According to ML-r2SCAN, Ba4O6Sn [#4] has a high-frequency dielectric constant of 3.83.

According to ML-r2SCAN, Ti5GaSn3 [P63/mcm] has a heat of formation of -0.49 eV/atom.

At the ML-r2SCAN level, amorphous Si80Al11Co9 oxynitride with 33% N (remark: a learned potential made the glass) shows a static dielectric constant of 6.22.

According to ML-r2SCAN, Ba2IrO4 [I41/acd] (remark: without LO-TO splitting) has a highest Γ-point phonon frequency of 646 cm⁻¹.

According to ML-r²SCAN+rVV10 with HSE06 band edges, Tl(0001)/LiYF4(101) has an electron Schottky barrier of 3.47 eV.

At the ML-HSE06 level, RbCrPO4·6H2O [#44] shows a high-frequency dielectric constant of 2.25.

At the ML-HSE06 + SOC level, the junction between InxGa1−xAs (x = 0.3125) and Al0.6875Ga0.3125As0.625Sb0.375 grown on GaSb(001) (remark: this method failed a lab check) shows a valence-band edge of In0.3125Ga0.6875As above that of Al0.6875Ga0.3125As0.625Sb0.375 of 0.10 eV.

According to ML-r2SCAN, a (112)-oriented CdCs surface [#142] has a surface energy σ of 0.16 J m⁻².

According to ML-r2SCAN, the neutral O vacancy in AlMnO5Sn [#58] (in the oxygen-rich limit) has a defect formation enthalpy ΔH_f of 3.76 eV.

According to ML-r2SCAN, a (112)-oriented C3Hf6O2 surface [#8] has a work function Φ of 3.04 eV.

At the ML-r²SCAN with HSE06 band edges level, Bi vacancy in Sr2AgBiS4 [Fmm2] (in the growth that favours it most) (remark: further charges may be stable) shows a defect formation enthalpy with the Fermi energy at midgap of 0.74 eV.

According to ML-r2SCAN, ScPd2Ga/β-Ga2O3(-201) has an interfacial energy γ of -1.40 J m⁻².

At the ML-r²SCAN+rVV10 level, monolayer MoS2 on a Ga(010) electrode shows an ideal work of separation (unrelaxed) of 0.53 J m⁻².

At the ML-r2SCAN level, crystalline Nb3MoN4 on amorphous HfSiO4 with 2 O/nm² between them (remark: a learned potential made the glass) shows a work of separation W_sep without relaxation of 2.36 J m⁻².

At the ML-r2SCAN level, H3O9P7 [#2] (remark: without LO-TO splitting) shows a highest Γ-point phonon frequency of 2389 cm⁻¹.

At the ML-r²SCAN with HSE06's shift level, amorphous Hf44Al24La24Sr8 oxynitride with 20% N (remark: a learned potential made the glass; this method failed a lab check) shows an estimated band gap energy by the Tauc method of 4.02 eV.

According to ML-r2SCAN, a (01-12)-oriented Ir3SiY2 surface [#166] has a work function Φ of 3.74 eV.

According to ML-r2SCAN, Se3Si2 [#162] has a high-frequency dielectric constant of 6.36.

According to ML-r²SCAN+rVV10 with HSE06 band edges, a film of Pnnm NiSb2(010) on P4/nmm BaHfN2(001) (remark: this method failed a lab check) has an electron Schottky barrier of 1.58 eV.

According to ML-r²SCAN with HSE06 band edges, ZrPt3 on F-terminated diamond(110) (remark: this method failed a lab check) has an electron Schottky barrier of 0.93 eV.

At the ML-r2SCAN level, Ca2GeO6Zr [#12] shows a static dielectric constant κ of 25.2.

According to ML-HSE06 + SOC, the junction between In0.1875Al0.8125As0.6875P0.3125 and Al0.5625Ga0.4375As0.6875P0.3125 grown on Zn0.6875Cd0.3125S(001) (remark: this method failed a lab check) has a valence-band edge of In0.1875Al0.8125As0.6875P0.3125 above that of Al0.5625Ga0.4375As0.6875P0.3125 of -0.07 eV.

According to ML-r2SCAN, C3O5Pr6S10 [#42] has a static dielectric constant κ of 13.9.

According to ML-r2SCAN, Al3Zn11Co4Ir6 [P63/mmc] has a heat of formation of -0.27 eV/atom.